Approximate values from a learned model for possibly hypothetical materials (not calculations).

formula; space group; case; theory; remark; (0/1−) level relative to the valence band maximum [eV]
double perovskite Ca3O6Te; -; Li dopant on a Ca site (Li_Ca); ML-r2SCAN with HSE06 band edges; further charges may be stable; 1.3
cubic O3Sc2; Ia-3; O vacancy (V_O); ML-DD-RSH-CAM; further charges may be stable; 6.4
rhombohedral ordered Hg0.5Cd0.5O; R-3m; N dopant on an O site (N_O); ML-DFT-HSE06; further charges may be stable; 1.6
Tl2YNpO8; Cmmm; interstitial Np; ML-DFT-HSE06; further charges may be stable; 2.2
half-Heusler PtSbTb; -; N dopant on a Sb site (N_Sb); ML-DFT-HSE06; "further charges may be stable; 4f levels left out"; 0.2
rhombohedral B6Ba6O18SnSr; R-3; In dopant on a Sn site (In_Sn); ML-r2SCAN with HSE06 band edges; further charges may be stable; 1.3
cubic As2P9; Ia-3d; native P interstitial (P_i); ML-DFT-HSE06; further charges may be stable; 1.0
monoclinic InS; P2/m; P dopant on a S site (P_S); ML-DFT-HSE06; further charges may be stable; 0.5
monoclinic BaBi2O4; C2/m; K dopant on a Ba site (K_Ba); ML-r2SCAN+rVV10 with HSE06 band edges; further charges may be stable; 0.8
YGe3N5; P212121; Zr on Y's site; ML-DFT-HSE06; further charges may be stable; 3.6
monoclinic CrInSe2Te2Tl2; C2; Mg dopant on an In site (Mg_In); ML-DFT-HSE06; further charges may be stable; 0.0
monoclinic BaGeHfO5; C2/c; P dopant on an O site (P_O); ML-r2SCAN with HSE06 band edges; further charges may be stable; 3.2
hexagonal Br3CdCs; P6_3/mmc; Mg dopant on a Cd site (Mg_Cd); ML-r2SCAN+rVV10 with HSE06 band edges; further charges may be stable; 4.0
orthorhombic ClGaTe; Pnnm; Mg dopant on a Ga site (Mg_Ga); ML-DFT-HSE06; further charges may be stable; 0.8
SrZnAsF; P4/nmm; C on As's site; ML-DFT-HSE06; further charges may be stable; 0.4
cubic Ba2GaO6Ta; Fm-3m; Ga antisite on the Ta site (Ga_Ta); ML-r2SCAN with HSE06 band edges; further charges may be stable; 0.9
orthorhombic BaMgS3Zn; Pmn2_1; Zn vacancy (V_Zn); ML-r2SCAN+rVV10 with HSE06 band edges; further charges may be stable; 1.1
monoclinic F5HfRb; P2_1/c; Sr dopant on a Rb site (Sr_Rb); ML-r2SCAN with HSE06 band edges; further charges may be stable; 8.5
cubic Ca2FN; Fd-3m; Li dopant on a Ca site (Li_Ca); ML-r2SCAN with HSE06 band edges; further charges may be stable; 0.8
C9H7NO4Zn; C2/c; Te on O's site; ML-DFT-HSE06; further charges may be stable; 4.0
RbLiWO4; Cc; Cr on Li's site; ML-r2SCAN with HSE06 band edges; further charges may be stable; 5.8
rhombohedral DyRbS2; R-3m; Mg dopant on a Dy site (Mg_Dy); ML-DD-RSH-CAM; "further charges may be stable; 4f levels left out"; 1.0
C10H13N3O7; P21; C vacancy; ML-r2SCAN+rVV10 with HSE06 band edges; further charges may be stable; 3.3
orthorhombic DyF6Y; Cmc2_1; F vacancy (V_F); ML-DD-RSH-CAM; "further charges may be stable; 4f levels left out"; 9.3
monoclinic Ga4O8Si; C2/m; Ga antisite on the Si site (Ga_Si); ML-DD-RSH-CAM; further charges may be stable; 2.1
BaHfSi3O9; P-6c2; Zn on Si's site; ML-DFT-HSE06; further charges may be stable; 1.4
monoclinic AsCd2Cl2; P2_1/c; O dopant on a Cl site (O_Cl); ML-DFT-HSE06; further charges may be stable; 0.0
tetragonal As4Ga2MgSi; I-42m; Se dopant on a Si site (Se_Si); ML-r2SCAN with HSE06 band edges; further charges may be stable; 1.6
monoclinic Ag2Ga2Se5Zn; Cm; Ag vacancy (V_Ag); ML-r2SCAN with HSE06 band edges; further charges may be stable; 0.1
hexagonal InSb; P6_3mc; N dopant on a Sb site (N_Sb); ML-DFT-HSE06; further charges may be stable; 0.6
orthorhombic Ac3InSe6; Cmc2_1; Cl dopant on a Se site (Cl_Se); ML-DFT-HSE06; further charges may be stable; 2.2
monoclinic La2O6PdSi; C2/m; La antisite on the Pd site (La_Pd); ML-DD-RSH-CAM; further charges may be stable; 3.5